{"compound": "MgU2In4Cu2Ni4", "space_group": "Cmmm", "method": "ML-r2SCAN", "real relative permittivity (n² − k²) at 633 nm": -3.5}